These calculated values have been blurred a little, so none is exact

Calculations on the (Pt_{Si}–Sn_{Si}) defect complex in diamond cubic elemental silicon (space group Fd-3m) with approximate HSE06 yield a binding energy (positive if they attract) (Pt_Si(+2) + Sn_Si(0) → Pt_Si–Sn_Si(+2)) of 0.25 eV. Calculations on the (S_{P}–v_{P}) defect complex in zinc-blende gallium(III) phosphide (space group F-43m) with approximate HSE06 (remark: S_P–v_P(-2) can rearrange into a lower defect; S_P–v_P can rearrange into a lower defect; v_P(-3) can rearrange into a lower defect; v_P can rearrange into a lower defect; a lower state of v_P(-3) may be missing) yield a binding energy (positive if they attract) (S_P(+1) + v_P(-3) → S_P–v_P(-2)) of 1.03 eV. Calculations on the (F_{O}–Zr_{Al}) defect complex in alpha-aluminium oxide with approximate HSE06 yield a transition level above valence band (+1/0) of 6.63 eV. Calculations on the bismuth–vacancy pair moving on the silicon sublattice in 3C-carborundum (q=-1, unpaired electrons: 2) with approximate r²SCAN (remark: The final single points moved r2SCAN's barrier by +0.19 eV, so it depends on the k-points, or on which electronic state a run finds; At the lowest form or the saddle a carrier is only weakly bound, and spreads over much of the supercell; In HSE06 the form with 0 unpaired electrons is 0.09 eV lower, and its own barrier is 4.93 eV) yield a migration barrier (in all three dimensions) of 3.7 eV. Calculations on Zn on Ga's site next to interstitial F in wurtzite GaN (space group P63mc) with approximate HSE06 (remark: Zn_Ga–F_i can rearrange into a lower defect; F_i can rearrange into a lower defect) yield a binding energy (positive if they attract) (Zn_Ga(-1) + F_i(0) → Zn_Ga–F_i(-1)) of 0.43 eV. With approximate HSE06, we obtain for the (F_{O}–v_{Be}) defect complex in wurtzite beryllia (space group P63mc) a binding energy (positive if they attract) (Fermi level at the valence band's top) of 0.41 eV. Calculations on the fluorine–vacancy pair moving on the oxygen sublattice in rutile titania (q=+3) with approximate HSE06 (remark: The guest and the vacancy have formal charges of one sign, so they may repel, and be kept together only by the definition) yield a migration barrier (in all three dimensions) of 1.5 eV. Calculations on S on As's site next to a vacancy of In in CuAu-I ordered InGaAs2 (space group P-4m2) (an ordered alloy) with approximate HSE06 (remark: v_In can rearrange into a lower defect) yield a binding energy (positive if they attract) (between neutral defects) of 1.33 eV. With approximate HSE06, we obtain for As on Ge's site next to Ga on Ge's site in rutile GeO2 (space group P42/mnm) a binding energy (positive if they attract) (Fermi level at mid-gap) of -0.1 eV. Calculations on C on O's site next to Ga on In's site in bixbyite In2O3 (space group Ia-3) with approximate HSE06 (remark: the host may rearrange around C_O(+4)) yield a binding energy (positive if they attract) (C_O(+4) + Ga_In(0) → C_O–Ga_In(+4)) of 1.66 eV. Calculations on the (La_{Sr}–v_{Sr}) defect complex in antiferrodistortive strontium titanium oxide with approximate HSE06 (remark: sensitive to the host's soft mode; the perfect host can distort, which the reference lacks; La_Sr–v_Sr(+1) has rearranged away from the named sites; the host may rearrange around La_Sr–v_Sr(+1)) yield a transition level above valence band (+1/-1) of 0.67 eV. Calculations on S on P's site next to a vacancy of In in zinc-blende InP (space group F-43m) with approximate HSE06 (remark: S_P–v_In(+1) can rearrange into a lower defect; S_P–v_In can rearrange into a lower defect) yield a transition level above valence band (+1/0) of 0.26 eV.